Rough figures, taken from calculations and perturbed at random

Q: What does approximate HSE06 give for the 1NN complex of one Cd atom in place of a host Ga atom with one Cd atom in place of a host Ga atom in wurtzite GaN?
A: The 0/-1 level relative to the VBM is 0.08 eV.